At the ML-r²SCAN level, Ti3Cu4 on InAlP2(110) shows an interfacial energy per unit area (γ_int) of -0.40 J m⁻².
According to ML-r²SCAN+U, Na3YMg21V3O27 in P-1 has a bulk modulus B of 152 GPa.